# Values estimated by a neural network

- ZrSi(010) [Cmcm] contact to Sc2Te3(001) [Fddd]: ML-r2SCAN+rVV10 with HSE06 band edges (remark: this method failed a lab check) p-type barrier height 0.09 eV